Learned estimates of DFT results for materials that may not exist (not first-principles results)

Formula, Method, Remark, Work of separation [J/m²]
cubic cesium hexachloroplumbate(IV) (110)/tetragonal zinc cyanamide (110), ML-r2SCAN+rVV10, this method failed a lab check, 0.36
"post-perovskite CaPtO3(110)/rhombohedral gallium fluoride (01-12), lattice match 2", ML-r2SCAN+rVV10, this method failed a lab check, 1.71
cubic Co2MnGa(100)/cubic strontium oxide (100), ML-r2SCAN+rVV10, this method failed a lab check, 1.09
cubic zirconia(110)/hexagonal aluminum nitride (10-10), ML-r2SCAN+rVV10, this method failed a lab check, 2.25
tetragonal Nb5Se4(110)/hexagonal tungsten mononitride (10-12), ML-r2SCAN+rVV10, this method failed a lab check, 2.37
cubic LaCd(100)/tetragonal lanthanum oxytelluride (103), ML-r2SCAN+rVV10, this method failed a lab check, 1.14
Fm-3m KCl(100) on P4/nmm WO3(001), ML-r2SCAN+rVV10, this method failed a lab check, 0.15
Fm-3m HfN(100) on I4/mmm TaNi2(001), ML-r2SCAN+rVV10, this method failed a lab check, 3.57
Td-WTe2(001)/cubic hafnium oxide (110), ML-r2SCAN+rVV10, this method failed a lab check, 0.51
bcc lithium(110)/rhombohedral Bi2Te2S(0001), ML-r2SCAN+rVV10, this method failed a lab check, 1.15
monoclinic Ni3Sn4(001)/cubic strontium sulfide (100), ML-r2SCAN+rVV10, this method failed a lab check, 0.71
orthorhombic Ge2ON2(110)/hexagonal molybdenum diselenide (0001), ML-r2SCAN+rVV10, this method failed a lab check, 0.36
orthorhombic LaAsTe(001)/tetragonal strontium molybdate (101), ML-r2SCAN+rVV10, this method failed a lab check, 0.83
orthorhombic disilicon dinitride oxide (110)/rhombohedral ZnPdF6(12-32), ML-r2SCAN+rVV10, this method failed a lab check, 1.78
hexagonal InGaO3(11-20)/monoclinic Ba3As14(010), ML-r2SCAN+rVV10, this method failed a lab check, 0.85
rhombohedral LaCuO2(11-20)/trigonal samarium oxysulfide (0001), ML-r2SCAN+rVV10, this method failed a lab check, 0.98
cubic beryllium selenide (110)/cubic barium sulfide (100), ML-r2SCAN+rVV10, this method failed a lab check, 0.36
trigonal magnesium iodide (01-11)/monoclinic Nb6C5(021), ML-r2SCAN+rVV10, this method failed a lab check, 0.96
tetragonal pentamolybdenum trisilicide (100)/monoclinic niobium diarsenide (20-1), ML-r2SCAN+rVV10, this method failed a lab check, 3.01
orthorhombic KAs(001)/tetragonal HfSiS(001), ML-r2SCAN+rVV10, this method failed a lab check, 0.41
tetragonal ditungsten boride (211)/cubic scandium oxide (110), ML-r2SCAN+rVV10, this method failed a lab check, 1.86
P4/nmm BiOCl(001) on Pm-3n W(110), ML-r2SCAN+rVV10, this method failed a lab check, 0.96
tetragonal platinum(II) sulfide (110)/orthorhombic K2PtS2(011), ML-r2SCAN+rVV10, this method failed a lab check, 0.83
orthorhombic trinickel boride (011)/monoclinic hafnium trisulfide (001), ML-r2SCAN+rVV10, this method failed a lab check, 2.00
"tetragonal SrNb4O6(001)/hexagonal gallium nitride (0001)A, lattice match 3", ML-r2SCAN+rVV10, this method failed a lab check, 2.22
tetragonal pentatantalum trisilicide (110)/monoclinic titanium trisulfide (001), ML-r2SCAN+rVV10, this method failed a lab check, 3.41
I4/mmm Ba2PbO4(110) on P-3m1 CaMg2As2(0001), ML-r2SCAN+rVV10, this method failed a lab check, 1.39
"tetragonal Zr2Ni(101)/tetragonal AlGaAs2(100) [zincblende (110)], lattice match 2", ML-r2SCAN+rVV10, this method failed a lab check, 2.52
cubic scandium fluoride (100)/orthorhombic arsenic pentoxide (100), ML-r2SCAN+rVV10, this method failed a lab check, 0.98
cubic Hg3S2Cl2(100)/tetragonal PaAs2(001), ML-r2SCAN+rVV10, this method failed a lab check, 0.91
Fddd RuAl2(111) on Pmmn Cu3Sn(100), ML-r2SCAN+rVV10, this method failed a lab check, 2.36
I4/mmm ZrH2(101) on P63/mmc Ti2GaC(0001), ML-r2SCAN+rVV10, this method failed a lab check, 3.46